Learned estimates of DFT results (not simulated directly).

| Compound | Theory | Remark | Young's modulus [GPa] |
|---|---|---|---|
| amorphous germanium-silicon-antimony-sulfur (21 at.% Ge, 13 at.% Si, 45 at.% Sb and 21 at.% S) | ML-r²SCAN+rVV10 | a learned potential made the glass | 37 |
| amorphous In54Ga30Mg16 oxide | ML-r²SCAN+rVV10 | a learned potential made the glass | 112 |